## Mg5B6PN3 (space group No. 71), neutral vacancy on the B sublattice, B-rich
ML-DFT-r2SCAN results
formation enthalpy: 2.0 eV

## Cs4PdTe2Cl2 (space group Cmmm), interstitial H
an ML model of the study of a defect (r²SCAN+rVV10, against HSE06's band edges) results
remark: further charges may be stable
defect formation energy E_f (E_F at midgap, most favorable chemical potentials): 1.7 eV

## monolayer SnSe2 on CoSi2(111)
ML-r²SCAN+rVV10 results
ideal work of separation (unrelaxed): 1.2 J/m²

## NaCaBiMoO6 (100) (space group No. 4), from the bulk band edges
ML-DFT-r2SCAN results
E_vac − E_VBM: 6.5 eV

## holmium palladium germanide HoPdGe (space group No. 62), (210) slab
ML-DFT-r2SCAN results
vacuum work function: 3.8 eV

## Sb(0001) coating on ruthenium diboride-type RuB2(210)
ML-r²SCAN+rVV10 results
remark: this method failed a lab check
separation work: 1.2 J/m²

## PbHfO3/Ag0.5K0.5TaO3 heterojunction on a (001) Ba0.5Pb0.5Sn0.5Ti0.5O3 substrate
an ML model of a dielectric-dependent hybrid + spin-orbit coupling results
remark: this method failed a lab check
ΔE_c (second layer relative to the first layer): -0.4 eV

## C10H7ClN4O7 (space group Cmce), (001) surface, from the bulk band edges
ML-r²SCAN+rVV10 results
E_vac − E_VBM: 6.5 eV

## Y2ZrSi2Pd12Ru (211) (space group No. 224)
ML-DFT-r2SCAN results
specific surface energy: 1.7 J/m²

## tin lead selenide SnPb7Se8 (space group No. 5)
ML-r²SCAN+rVV10 results
remark: without LO-TO splitting
highest Γ-point phonon frequency: 143 cm⁻¹

## Fe5O6(BO3) (space group No. 36)
ML-DFT-HSE06 results
predicted VBM–CBM gap: 3.3 eV

## Al3VOs4Ir4Zn4 (space group P-43m)
ML-DFT-r2SCAN results
predicted VBM–CBM gap: 0.0 eV

## Na2Pb3Br8 (space group R-3m), (10-17) surface, from the bulk band edges
ML-DFT-HSE06 results
E_vac − E_VBM: 7.0 eV

## Ir (space group Fm-3m), dilute Rh solute
ML-DFT-r2SCAN results
solution enthalpy referenced to the pure solute element: -0.1 eV

## sodium samarium selenide NaSmSe2 (space group No. 166), substitutional Ce impurity at the Na site
ML-r²SCAN+rVV10 with HSE06 band edges results
remark: further charges may be stable; 4f levels left out
charge-state transition level (+/0) referenced to the VBM: 2.4 eV

## silver chloride Ag2Cl3 (space group No. 167)
ML-r²SCAN+rVV10, from the Fermi surface results
average unscreened plasma frequency: 2.0 eV

## lithium manganese(II) phosphate (LiMnPO4) (space group No. 9)
ML-r²SCAN+U results
bulk modulus B: 80 GPa

## calcium zirconium trioxide (CaZrO3) (space group No. 167), native Ca interstitial, at the allowed chemical potentials that minimize its formation energy
ML-r²SCAN with HSE06 band edges results
remark: further charges may be stable
defect formation energy at mid-gap: 1.2 eV

## erbium copper tin sulfide Er3CuSnS7 (space group No. 173), substitutional Al impurity at the Sn site
ML-r²SCAN with HSE06 band edges results
remark: further charges may be stable; 4f levels left out
charge-state transition level (0/-) referenced to the VBM: 0.3 eV

## silver indium rhodium oxide Ag2InRhO4 (space group No. 10)
ML-r²SCAN, without spin-orbit coupling, over all directions results
electron effective mass m*: 0.5 mₑ

## Re (space group P63/mmc), dilute Sc solute
ML-DFT-r2SCAN results
solution enthalpy referenced to the pure solute element: 0.6 eV

## GeSnSe2 (space group P21/c), (010) surface
ML-r²SCAN+rVV10 results
E_vac − E_VBM: 4.9 eV

## La2MgPt3Zn4 intermetallic (space group No. 115)
ML-DFT-r2SCAN results
ω_p: 4.3 eV

## samarium zirconium niobium silicide SmZr3Nb6Si6 (space group No. 131), (104) slab
ML-DFT-r2SCAN results
vacuum work function: 3.8 eV

## Ca2Ge (space group P2/c)
ML-DFT-r2SCAN results
ε_∞: 13

## interface between crystalline WZrN2 and amorphous HfO2, with 4.5 interfacial O atoms per nm²
ML-DFT-r2SCAN results
remark: a learned potential made the glass; this method failed a lab check
effective metal work function: 4.4 eV

## Ir(001) coating on Si-terminated X1 oxyorthosilicate-type La2SiO5(010)
ML-r²SCAN+rVV10 with HSE06 band edges results
barrier height Φ_Bn: 2.9 eV

## CuAu(101) coating on M′-fergusonite-type YTaO4(010)
ML-r²SCAN+rVV10 results
remark: this method failed a lab check
separation work: 0.6 J/m²

## iridium zinc boride Ir20Zn3B6 (space group No. 225), Ir diffusion via vacancies, path: the easiest
ML-r²SCAN on a learned potential's paths results
migration energy ΔE_m: 2.2 eV

## ordered Mg0.25Cd0.75S (space group No. 31)
ML-DFT-HSE06 results
ε_∞: 4.7

## amorphous SiO2/HfO2 with a mixed-oxide dipole layer (50% Sn, 50% Sc)
ML-DFT-r2SCAN results
remark: a learned potential made the glass; this method failed a lab check; the HfO2 is largely crystalline
ΔVt: -0.10 V

## Ti2MnCo3As3Pt3 (space group No. 216)
ML-DFT-r2SCAN results
ω_p: 2.3 eV